ML estimates for real and hypothetical materials (not first-principles results).

| formula | method | remark | interfacial work of separation [J/m²] |
|---|---|---|---|
| P63/mmc Mg(0001) on P2/c InNbO4(010) | ML-r2SCAN+rVV10 | this method failed a lab check | 1.5 |
| BaAgSb (0001) on top of Ag2BaS2 (0001) | ML-r2SCAN+rVV10 | this method failed a lab check | 1.2 |
| CaIn2P2 (0001) on top of samarium (0001) | ML-r2SCAN+rVV10 | this method failed a lab check | 2.6 |
| calcium sulfate (010) on top of aluminum phosphide (110) | ML-r2SCAN+rVV10 | this method failed a lab check | 0.5 |
| V3B4 (001) on top of calcium metaborate (101) | ML-r2SCAN+rVV10 | this method failed a lab check | 1.3 |
| LaRh (010) on top of tetragonal barium titanate (100) | ML-r2SCAN+rVV10 | this method failed a lab check | 2.5 |
| Ir4Si5 (100) on top of body-centered cubic tungsten (110) | ML-r2SCAN+rVV10 | this method failed a lab check | 4.4 |
| YGe3 (010) on top of RbLaO2 (10-14) | ML-r2SCAN+rVV10 | this method failed a lab check | 1.2 |
| I41/amd ZrSiO4(110) on Fm-3m ThN(100) | ML-r2SCAN+rVV10 | this method failed a lab check | 1.5 |
| P21/m HfS3(001) on I4/mmm Pt2Si(112) | ML-r2SCAN+rVV10 | this method failed a lab check | 0.8 |
| hexagonal molybdenum disulfide (0001) on top of barium orthostannate (001) | ML-r2SCAN+rVV10 | this method failed a lab check | 0.4 |
| TiRe (110) on top of DyNiSb (110) | ML-r2SCAN+rVV10 | this method failed a lab check | 3.3 |